Rough figures, taken from calculations and perturbed at random.

In the approximate DFT (r2SCAN) description of a zirconium atom occupying a scandium lattice site next to a vacancy on the oxygen sublattice in C-type O3Sc2 (remark: at or just beyond a band edge in HSE06), the transition level above valence band (-2/-3) is 5.5 eV.
In approximate PBE0, the transition level above valence band (+5/+3) associated with a nitrogen atom occupying an oxygen lattice site next to a tantalum atom occupying a hafnium lattice site in m-HfO2 (remark: the host may rearrange around N_O–Ta_Hf(+5)) is about 1.26 eV.
The entry for a fluorine atom occupying an oxygen lattice site next to a nitrogen atom occupying an oxygen lattice site in magnesium oxide MgO records the approximate DFT (r2SCAN) transition level above valence band (+1/0) as about 1.6 eV.
The approximate hybrid DFT (HSE06) value of the transition level above valence band (-1/-3) for N on O's site next to W on Hf's site in HfZrO4 (Pc, an ordered alloy) (remark: a level of N_O–W_Hf may be missing) is about 5.50 eV.
The approximate DFT (r2SCAN) data give the transition level above valence band (+1/0) for an arsenic atom occupying a silicon lattice site next to a gallium atom occupying a silicon lattice site in low quartz (O2Si) as 0.37 eV.
In approximate hybrid DFT (HSE06), the transition level above valence band (+4/+2) associated with As on N's site next to Li on Ga's site in wurtzite GaN (P63mc) (remark: As_N–Li_Ga(+4) can rearrange into a lower defect; As_N–Li_Ga(+4) may not be converged; As_N–Li_Ga(+2) can rearrange into a lower defect; As_N–Li_Ga(+2) has rearranged away from the named sites; As_N–Li_Ga can rearrange into a lower defect; a lower state of As_N–Li_Ga(+4) may be missing) is about 0.0 eV.
Checked the approximate DFT (r2SCAN) transition level above valence band (-3/-4) for a lanthanum atom occupying a zirconium lattice site next to a tungsten atom occupying a hafnium lattice site in monoclinic hafnium zirconium oxide HfZrO4 (Pc, #7, compositionally ordered alloy) (remark: some electrons of La_Zr–W_Hf(-4) may be the host's own) and got 4.5 eV.
Density functional theory with approximate hybrid DFT (HSE06) puts the transition level above valence band (+3/+2) for a carbon atom occupying an aluminum lattice site next to a carbon atom occupying an aluminum lattice site in α-Al2O3 at 0.48 eV.
With the approximate DFT (r2SCAN) functional, the transition level above valence band (+1/0) for Fe on Ga's site next to N on O's site in β-Ga2O3 (C2/m) works out to about 0.74 eV.
As for a tin atom occupying a hafnium lattice site next to a vacancy on the hafnium sublattice in monoclinic HfO2 (P2_1/c, #14) (remark: Sn_Hf–v_Hf(-4) may not be converged; some electrons of Sn_Hf–v_Hf(-6) may be the host's own; Sn_Hf–v_Hf(-6) may not be converged; Sn_Hf–v_Hf can rearrange into a lower defect; the host may rearrange around Sn_Hf–v_Hf(-6)), the transition level above valence band (-4/-6) with approximate DFT (r2SCAN) comes out at 4.66 eV.
According to approximate PBE0, the transition level above valence band (0/-1) for a beryllium atom occupying a boron lattice site next to a beryllium atom occupying a boron lattice site in cubic BN (F-43m, #216) (remark: a level of Be_B–Be_B(0) may be missing) equals 0.2 eV.
